Surrogate-model predictions (not calculations).

Q: What does ML-r2SCAN meta-GGA give for orthorhombic La3 Np1 O8 (Cmcm, no. 63)?
A: The electron effective mass is 26.2 m_e.

Task: estimate the ML-r2SCAN, without spin-orbit coupling, over all directions result for Ca3Sc2O6 (I4/mmm).
Answer: electron effective mass 1.14 m_e

Task: estimate the ML-r2SCAN+rVV10 result for orthorhombic H1 I1 O3 (Pnma, no. 62).
Answer: electron effective mass 1.12 m_e

Task: estimate the ML-r2SCAN+rVV10 result for monoclinic Li2 S3 Te1 (P2$_1$/c, no. 14).
Answer: electron effective mass 0.45 m_e